Crystal	Method	Remark	Formation energy [eV/atom]
amorphous Ta72B28 oxide	ML-r²SCAN+rVV10	a learned potential made the glass	-2.88
non-crystalline Ge0.03Te0.31Se0.66	ML-r²SCAN+rVV10	a learned potential made the glass	0.08
amorphous In53Ga23Zn15Hf9 oxide	ML-r²SCAN+rVV10	a learned potential made the glass	-2.01
non-crystalline Ga0.2As0.25Te0.55	ML-r²SCAN+rVV10	a learned potential made the glass	-0.08
non-crystalline Ge0.31As0.34S0.35	ML-r²SCAN+rVV10	a learned potential made the glass	-0.07
amorphous W55Al17Mo28	ML-r2SCAN	a learned potential made the glass	0.28
non-crystalline Fe0.72H0.28 (1.595 g/cc)	ML-r²SCAN+rVV10	a learned potential made the glass	0.13
amorphous As78B22 oxynitride with 40% N	ML-r²SCAN+rVV10	a learned potential made the glass	-1.14
amorphous S30Si37Se33	ML-r²SCAN+rVV10	a learned potential made the glass	-0.43
amorphous Si52Mg48 oxynitride with 50% N	ML-r²SCAN+rVV10	a learned potential made the glass	-2.03
non-crystalline Si–C–N–H (34 at.% Si, 20 at.% C, 30 at.% N and 16 at.% H, 2.526 g/cc)	ML-r²SCAN+rVV10	a learned potential made the glass	-0.47
non-crystalline Sr0.55Te0.06Se0.39	ML-r²SCAN+rVV10	a learned potential made the glass	-1.65
amorphous Hf53In27Sb20	ML-r²SCAN+rVV10	a learned potential made the glass	-0.20
a-Y0.61Ni0.31W0.08	ML-r2SCAN	a learned potential made the glass	-0.03
non-crystalline Ge0.17Si0.26Te0.25Se0.32	ML-r²SCAN+rVV10	a learned potential made the glass	-0.13
amorphous Ge62Al21W17 oxide	ML-r²SCAN+rVV10	a learned potential made the glass	-2.06
non-crystalline Ta0.42Al0.35Zr0.23O2.035	ML-r²SCAN+rVV10	a learned potential made the glass	-3.23
non-crystalline Ge0.44As0.11Se0.25S0.2	ML-r²SCAN+rVV10	a learned potential made the glass	-0.11
non-crystalline Co0.31Fe0.28Si0.21B0.2	ML-r2SCAN	a learned potential made the glass	-0.10
non-crystalline Ge0.44Te0.12Se0.44	ML-r²SCAN+rVV10	a learned potential made the glass	-0.10
non-crystalline Ga0.32Ge0.36S0.32	ML-r²SCAN+rVV10	a learned potential made the glass	-0.27
non-crystalline SiTiOxNy (Si:Ti = 87:13, O:N = 84:16)	ML-r²SCAN+rVV10	a learned potential made the glass	-2.63
non-crystalline ZrHfOxNy (Zr:Hf = 87:13, O:N = 38:62)	ML-r²SCAN+rVV10	a learned potential made the glass	-2.41
a-Ta0.91Y0.09 (2.383 g/cc)	ML-r²SCAN+rVV10	a learned potential made the glass	0.44